Learned estimates of DFT results (not first-principles results):

[ML-r2SCAN] Y5C4 in P-1, (113) surface: vacuum work function = 3.00 eV